Learned estimates of DFT results for real and hypothetical materials

Y2InAg3Al4 [P-4m2] by ML-r2SCAN -> ε″ (interband, 5 eV) 6.11
Al0.5625Ga0.4375P/In0.9375Ga0.0625P heterostructure, (110) orientation, at the in-plane lattice constant of In0.1875Ga0.8125As by ML-HSE06 with spin–orbit coupling -> estimated energy gap of Al0.5625Ga0.4375P 1.76 eV
Tl2CuNbS4 [I23], at 300 K by ML-r²SCAN+rVV10 -> phonon frequency at which cumulative κ_lat reaches 50% of the total 33.3 cm^-1
LaZrScTiSeS [P4/nmm] by ML-r2SCAN -> N(E_F) including spin-orbit coupling 0.509 per eV per atom
CoNi2AuN [P4/mmm] by ML-r2SCAN -> ε″ (interband, 1.5 eV) 19.2
I2Au3SnGe4 [P-4] by ML-r2SCAN -> ε″ (interband, 1 eV) 27.1
MnSe [R3m] by ML-r²SCAN+rVV10 -> first-moment Debye temperature 284 K
SnSiP3 [Pnma] by ML-r2SCAN -> minimum plasma frequency 2.43 eV
Ca4In7Ga7Hg15O40 [P63/mmc] by ML-r²SCAN shifted to the HSE06 gap -> n_o(589 nm) 2.13
BaMoOsO5F2 [P21/c] by ML-r²SCAN shifted to the HSE06 gap -> estimated offset of the absorption onset above the band gap 0.073 eV
Sr4TeS3 [C2/m] by ML-r²SCAN+rVV10 -> minimum lattice thermal conductivity κ_min 0.597 W/m·K
MnTaBr6 [P-1] by ML-r²SCAN+U -> Curie–Weiss temperature -28 K